Neural-network predictions for materials that may not exist (not calculations).

Calculations on tetragonal Nb2NiAl [P4/mmm, No. 123] with ML-DFT-r2SCAN yield a states at the Fermi level of 0.73 per eV per atom. With ML-DFT-r2SCAN, we obtain for cubic ZrPtCuIn [F-43m, No. 216] a states at the Fermi level of 0.332 per eV per atom. With ML-DFT-r2SCAN, we obtain for hexagonal Ca3Ag9Sn3In2 [P-62m, No. 189] a states at the Fermi level of 0.351 per eV per atom. With ML-DFT-r2SCAN, we obtain for tetragonal VSiNi3Pt5 [P-4, No. 81] a states at the Fermi level of 0.71 per eV per atom.